# ML estimates for materials that may not exist (not simulated directly)

compound, space group, system, functional, remark, result
amorphous B40Al38Si22 oxynitride with 40% N, -, -, ML-r²SCAN, a learned potential made the glass, static relative permittivity ε_r 6.7
Nb5Mn, P4/mmm, -, ML-r²SCAN, -, intraband plasma frequency 5.9 eV
GaAs/Ge0.9375Sn0.0625 on Si0.5Ge0.5(110), -, -, ML-HSE06 with spin–orbit coupling, this method failed a lab check, hole barrier from GaAs into Ge0.9375Sn0.0625 -0.7 eV
Pt3In on Ge(111), -, -, ML-r2SCAN with HSE06 band edges, this method failed a lab check, Schottky barrier Φ_n 0.7 eV
MgMn2F6 (magnesium manganese fluoride), R-3, -, ML-r2SCAN+U, -, predicted band gap 4.1 eV
CsLaThS5, R-3m, -, ML-r²SCAN, -, bulk modulus 26 GPa
Ta, Im-3m, Se as a dilute alloying solute, ML-r²SCAN, -, enthalpy of dissolution of the solute from its elemental form 0.1 eV
InGaN2 (100) [wurtzite (11-20)]/cubic SrZrO3 (100) interface, -, -, ML-r2SCAN+rVV10 with HSE06 band edges, -, hole barrier from InGaN2 into SrZrO3 1.4 eV